These calculated values have been blurred a little, so none is exact.

Approximate r²SCAN puts the max. E_TS over solute jumps for silver-vacancy-assisted migration of silver-site palladium in fcc Ag at about 0.7 eV.
Going by approximate r²SCAN, the max. E_TS over solute jumps for oxygen-vacancy-assisted migration of oxygen-site fluorine in rutile GeO2 (q = +3) (remark: The guest and the vacancy have formal charges of one sign, so they may repel, and be kept together only by the definition) should be 1.57 eV.
We report the approximate r²SCAN max. E_TS over solute jumps for O migration by the vacancy mechanism in SiC (P63mc, 4H, on C's site, paired with a vacancy of C, charge +2) as 2.41 eV.
In the case of Ti migration by the vacancy mechanism in GaN (P63mc, wurtzite, on Ga's site, paired with a vacancy of Ga, charge -2), the max. E_TS over solute jumps from approximate r²SCAN is 0.90 eV.
For reference, the approximate r²SCAN max. E_TS over solute jumps for nitrogen-vacancy-assisted migration of nitrogen-site fluorine in rock-salt ZrN is 0.96 eV.
This section concerns gallium-vacancy-assisted migration of gallium-site germanium in wurtzite GaN (q = -2), whose max. E_TS over solute jumps in approximate r²SCAN is about 2.79 eV.
